# A fitted model's guesses for possibly hypothetical materials

crystal & symmetry & system & theory & workfunction [eV] \\
\hline
intermetallic LaAg$_{2}$Rh$_{2}$(111) surface & P4/nmm, tetragonal & - & ML-r2SCAN meta-GGA & 3.78 \\
yttrium copper nitride Y$_{3}$CuN$_{4}$ & C2/m, monoclinic & (111)-oriented surface & ML-r2SCAN+rVV10 & 3.55 \\
BaB2Si4 & Ama2 & (100) surface & ML-r2SCAN meta-GGA & 3.32 \\
titanium copper sulfide TiCuS$_{2}$ & P4/nmm, tetragonal & (102)-oriented surface & ML-r2SCAN meta-GGA & 4.51 \\
Ti6O2N & P-31m & (0001) surface & ML-r2SCAN meta-GGA & 4.27 \\
intermetallic TiRu$_{2}$(11$\bar{2}$2) surface & P6/mmm, hexagonal & - & ML-r2SCAN+rVV10 & 4.41 \\
Y2Rh2IrAuHg2 & Pmmm & (111) surface & ML-r2SCAN+rVV10 & 4.00 \\
Ca$_{4}$PSi(11$\bar{2}$0) surface & P3m1, trigonal & - & ML-r2SCAN meta-GGA & 2.64 \\